# Predictions of a model fitted to DFT for possibly hypothetical materials

ML-r2SCAN with HSE06 band edges run on SrGeTeO6 (P312, No. 149), substitutional fluorine on the oxygen site (FO), at the defect's most favorable μ limit (remark: further charges may be stable) finished: defect formation energy at mid-gap = 0.59 eV
ML-r2SCAN with HSE06's shift run on a-Ge0.47Sb0.34S0.19 (remark: a learned potential made the glass; this method failed a lab check) finished: estimated Tauc bandgap Eg = 0.27 eV
ML-HSE06 run on CoReO4 (C2/m, No. 12), cobalt monovacancy (VCo) (remark: further charges may be stable) finished: ε(+/0) − Ev = 0.23 eV
ML-r2SCAN+D4 run on CrSBr (F-43m, No. 216), (110) surface plane finished: valence band maximum below the vacuum level = 5.95 eV
ML-r2SCAN+rVV10 run on Mo2SeS3 (I41), at 300 K finished: lattice thermal conductivity without isotope scattering = 48 W m⁻¹ K⁻¹
ML-r2SCAN run on ordered SrTe0.25S0.75 (R3m, No. 160), (11-20) surface plane finished: valence band maximum below the vacuum level = 4.43 eV
ML-r2SCAN run on Ca2Mo3O8 (C2/m, No. 12) (remark: without LO-TO splitting) finished: top zone-centre optical mode = 684 cm⁻¹
ML-r2SCAN+rVV10 run on 1L SnSe contacted by TaC(100) finished: unrelaxed interfacial cleavage energy = 0.85 J m-2
ML-r2SCAN+D4 run on Sc8MgAg2 (C2/m, No. 12) finished: E_f = -0.06 eV atom⁻¹
ML-r2SCAN run on Ca6NiBi3Rh (I-4m2, No. 119), (Bi_Ni + Ni_Bi) defect complex, charge: 0 finished: energy cost of swapping two nearby atoms = 1.98 eV
ML-r2SCAN run on Zr3AuP (I4/mmm, No. 139) finished: Drude plasma energy ħΩ_p = 3.18 eV
ML-r2SCAN+rVV10 run on Sr2AgSb (P21/c, No. 14), neutral antimony monovacancy (VSb), Sb-rich conditions finished: defect formation energy = 3.31 eV
ML-r2SCAN+rVV10 run on a-Hf0.63Y0.37O1.81 (remark: a learned potential made the glass) finished: ΔEf = -3.77 eV atom⁻¹
ML-HSE06 run on amorphous As74S26 (remark: a learned potential made the glass) finished: estimated Eg (without band tails) = 1.91 eV
ML-r2SCAN+rVV10 run on 1L phosphorene contacted by Mo(111) finished: unrelaxed interfacial cleavage energy = 5.60 J m-2
ML-r2SCAN run on Y4MnFe2AlO12 (P21/c, No. 14) finished: low-frequency dielectric constant = 22.0
ML-r2SCAN and r2SCAN+rVV10 run on CaIn2Se4 (P-62c, No. 190) finished: low-frequency dielectric constant = 12.6
ML-HSE06 run on Rh3Cr13 (Amm2, No. 38) finished: estimated band-gap energy = 0.00 eV
ML-r2SCAN+D3 run on amorphous Si42S45Se13 (remark: a learned potential made the glass) finished: estimated Eg (without band tails) = 2.52 eV
ML-r2SCAN with HSE06 band edges run on CaAgScS3 (P21/m, No. 11), substitutional lithium on the calcium site (LiCa), at the defect's most favorable μ limit (remark: further charges may be stable) finished: defect formation energy at mid-gap = -0.16 eV
ML-r2SCAN run on CaHf3FeO7 (Immm) finished: E_f = -3.13 eV atom⁻¹
ML-r2SCAN+rVV10 run on Tl(0001) on MgSiN2(010) (β-NaFeO2 structure) (remark: this method failed a lab check) finished: work of separation W_sep = 0.67 J m-2
ML-r2SCAN with HSE06 band edges run on Dy2O3 (C2/m, No. 12), substitutional tellurium on the oxygen site (TeO), at the defect's most favorable μ limit (remark: further charges may be stable) finished: defect formation energy at mid-gap = 2.61 eV
ML-r2SCAN run on BaCuTiS3 (Cmcm, No. 63) finished: B0 = 67 GPa
ML-r2SCAN run on KBiCr2O8 (C2/m, No. 12), (20-1) surface plane, from the bulk band edges finished: valence band maximum below the vacuum level = 7.25 eV
ML-r2SCAN run on Na2ThUN4 (P2/m), (111) surface finished: γ_surf = 0.77 J m-2
ML-r2SCAN run on K2Zn2TeO6 (C2/m, No. 12) finished: average electron effective mass = 0.42 m_0
ML-r2SCAN run on crystalline RuW gate on amorphous SiO2 (remark: a learned potential made the glass; this method failed a lab check) finished: eWF = 4.39 eV
ML-r2SCAN+rVV10 with HSE06 band edges run on monolayer MoSi2N4 on AuIn2(111) (remark: this method failed a lab check) finished: n-type SBH = 0.26 eV
ML-r2SCAN with HSE06 band edges run on CaPdAs2O7 (Imma, No. 74), antisite palladium on the calcium sublattice (PdCa), at the defect's most favorable μ limit (remark: further charges may be stable) finished: defect formation energy at mid-gap = 0.46 eV
ML-r2SCAN run on MnTe2 (Pnnm, No. 58), (101) surface plane finished: electron work function = 4.96 eV
ML-r2SCAN with HSE06 band edges run on BaZrO3 (R-3c), N on O's site (remark: further charges may be stable) finished: ε(+/0) − Ev = 1.55 eV